Output of a DFT surrogate for real and hypothetical materials.

Sb2Te3(0001) covered by HfGe2(010)
functional: ML-r2SCAN+rVV10
remark: this method failed a lab check
work of separation (WoS): 1.15 J/m²

P63/mmc BN(0001) on Pnma Ni3B(010)
functional: ML-r2SCAN+rVV10
remark: this method failed a lab check
work of separation (WoS): 0.94 J/m²